Q: What does ML-DFT (r2SCAN) give for monoclinic Se3Rh2Ga4 (C2/m)?
A: The light transmittance τ_v of a 10 nm layer is 36.5 %.

Task: estimate the ML-DFT (r2SCAN) result for NbPd12Sn3 (P4/mmm).
Answer: light transmittance τ_v of a 10 nm layer 14.4 %

Task: estimate the ML-DFT (r2SCAN) result for cubic PbPt3 (Pm-3m).
Answer: light transmittance τ_v of a 10 nm layer 9.5 %

Task: estimate the ML-r2SCAN+rVV10 result for Al2InNiAu (C2/m).
Answer: light transmittance τ_v of a 10 nm layer 18.3 %